These calculated values have been blurred a little, so none is exact.

If approximate HSE06 is used for the Ga_Sn–N_O complex in rutile SnO2, the resulting binding energy of the complex (neutral defects, energy released on pairing) is 0.5 eV.
In the approximate HSE06 description of N on O's site next to Nb on Zr's site in monoclinic ZrO2 (P21/c), the binding energy of the complex (neutral defects, energy released on pairing) is 2.89 eV.
[approximate HSE06] The binding energy of the complex (neutral defects, energy released on pairing) for the As_Si–V_Si complex in zinc-blende SiGe (F-43m, an ordered alloy) (remark: As_Si–v_Si(0) can rearrange into a lower defect) is 1.00 eV.
The approximate HSE06 value of the binding energy of the complex (neutral defects, energy released on pairing) for the Sc_Al–Si_Al complex in wurtzite AlN is 0.70 eV.
Approximate HSE06 | the Ca_Zr–Ge_Zr complex in monoclinic ZrO2 (P21/c) (remark: the host may rearrange around Ca_Zr–Ge_Zr(0); the host may rearrange around Ca_Zr(0)) | binding energy of the complex (neutral defects, energy released on pairing) | about 1.1 eV
The entry for the Si_In–Te_As complex in CuAu-I ordered InGaAs2 (an ordered alloy) records the approximate HSE06 binding energy of the complex (neutral defects, energy released on pairing) as -0.1 eV.
The approximate HSE06 result for the binding energy of the complex (neutral defects, energy released on pairing) of the Ge_Al–Zr_Al complex in w-AlN is 1.65 eV.
For Al on Ge's site next to As on Ge's site in diamond-cubic Ge (Fd-3m), the approximate HSE06 binding energy of the complex (neutral defects, energy released on pairing) is about 1.1 eV.
With exchange and correlation described by approximate HSE06, the binding energy of the complex (neutral defects, energy released on pairing) for the S_N–S_N complex in 2H-AlN is 0.00 eV.
Within the approximate HSE06 approximation, the binding energy of the complex (neutral defects, energy released on pairing) for the Ti_Hf–H_i complex in monoclinic HfO2 takes the value about 2.28 eV.
The entry for the F_O–H_i complex in B4 ZnO records the approximate HSE06 binding energy of the complex (neutral defects, energy released on pairing) as about -0.69 eV.
For the Pt_Si–Zn_Si complex in diamond cubic Si, the binding energy of the complex (neutral defects, energy released on pairing) expected from approximate HSE06 is about 2.1 eV.
Q: What is the approximate HSE06 binding energy of the complex (neutral defects, energy released on pairing) for the P_Ge–Sn_Ge complex in zinc-blende SiGe (an ordered alloy) (remark: P_Ge–Sn_Ge(+1) can rearrange into a lower defect; Sn_Ge(0) can rearrange into a lower defect)? A: about 0.37 eV.
